Machine-learning estimates for possibly hypothetical materials:

1. interface between Os and diamond(111): ML-r2SCAN interface energy E$_{int}$ 4.30 J/m^2
2. TaCu2Zn in Fm-3m, (110) surface: ML-RPBE adsorption energy of atomic hydrogen at the GGA-RPBE level -0.66 eV
3. Rb4MgP2 in R-3m: ML-HSE06 with spin-orbit coupling where it matters, averaged at 300 K, over all directions average effective mass of holes with the HSE06 hybrid functional 3.2 m₀
4. rhombohedral GaMg$_2$YK$_4$F$_{12}$ in R3m: ML-HSE06 estimated E$_{gap}$ 6.05 eV
5. CuPd(110) on VC(110) (rock salt structure): ML-r²SCAN+rVV10 (remark: this method failed a lab check) work of separation 3.88 J/m^2
6. monoclinic C$_3$PdO$_8$ in P2$_1$/c: ML-r²SCAN, without spin-orbit coupling, over all directions conduction-band effective mass 5.4 m₀
7. AlGaN (Al fraction 0.3125)/MgZnO (Mg fraction 0.125) heterojunction, pseudomorphic on GaN(0001): ML-HSE06 with spin–orbit coupling (remark: this method failed a lab check) valence band offset of Al$_{0.3125}$Ga$_{0.6875}$N with respect to Mg$_{0.125}$Zn$_{0.875}$O -0.21 eV
8. a-W–O–N (28.1 at.% W, 47.5 at.% O and 24.5 at.% N): ML-r²SCAN with HSE06's shift (remark: a learned potential made the glass; this method failed a lab check) estimated optical band gap (Tauc) 3.10 eV
9. marcasite-type OsSb$_2$(101) deposited on cubic Ge(111), lattice match 3: ML-r²SCAN+rVV10 (remark: this method failed a lab check) work of separation 1.86 J/m^2
10. CdSTe (Te fraction 0.75)/Zn$_{0.5}$Cd$_{0.3125}$Mg$_{0.1875}$Te heterojunction, pseudomorphic on InP(001): ML-HSE06 with spin–orbit coupling (remark: this method failed a lab check) conduction band offset of Zn$_{0.5}$Cd$_{0.3125}$Mg$_{0.1875}$Te with respect to CdS$_{0.25}$Te$_{0.75}$ 0.80 eV
11. a-Ge–Hf–Ga–Sn–O (20.6 at.% Ge, 5.8 at.% Hf, 5.8 at.% Ga, 2.1 at.% Sn and 65.7 at.% O): ML-r²SCAN+rVV10 (remark: a learned potential made the glass) Young's modulus of elasticity 77 GPa
12. tetragonal HgRaTe$_2$ in I4/mcm: ML-HSE06+D3 E$_f$ -1.07 eV/atom
13. SiO$_2$(001) [P4$_3$2$_1$2]/cubic SrO(100): ML-r²SCAN+rVV10 with HSE06 band edges valence band offset of SiO$_2$ with respect to SrO -1.70 eV
14. tetragonal FePd(101)/tetragonal BaTe$_2$(100) interface: ML-r²SCAN+rVV10 with HSE06 band edges (remark: this method failed a lab check) n-type Schottky barrier 0.97 eV
15. monoclinic Ta$_2$Tm$_2$Ca$_5$S$_3$O$_{22}$ in P2: ML-r2SCAN modulus of rigidity 50 GPa
16. triclinic Mn$_4$ScSrB$_4$ in P-1: ML-r²SCAN, quasi-harmonic to first order average linear CTE at 300 K (r2SCAN) 9.9 ppm/°C
17. monolayer MoSSe (S side down) in contact with Sb(0001): ML-r²SCAN+rVV10 unrelaxed separation energy per unit area 0.26 J/m^2
18. Cu2ZnSnS4 in I-4, Au on Sn's site: ML-r²SCAN with HSE06 band edges (remark: further charges may be stable) transition level ε(+1/0) measured from the VBM 0.27 eV
19. orthorhombic V$_2$Mn$_2$MgO$_8$ in Amm2: ML-HSE06 estimated E$_{gap}$ 3.25 eV
20. rhombohedral gallium orthoborate (GaBO$_3$) in R-3c: ML-r²SCAN, quasi-harmonic to first order average linear CTE at 300 K (r2SCAN) 6.1 ppm/°C
21. tetragonal HfPbO$_4$ in I4$_1$/a, (1 1 2) face, from the bulk band edges: ML-r2SCAN VBM depth below vacuum 7.38 eV
22. BaNi2N2 in I4/mmm, (103) surface: ML-BEEF-vdW, on RPBE's structures ΔE$_{ads}$ of H* (DFT, BEEF-vdW) -0.36 eV
23. amorphous Ga60Ge29Fe11 oxide: ML-r²SCAN+rVV10 (remark: a learned potential made the glass) formation energy -1.91 eV/atom
24. Li2Ni3F8 in P4332, (100) surface, from the bulk band edges: ML-HSE06 VBM depth below vacuum 8.39 eV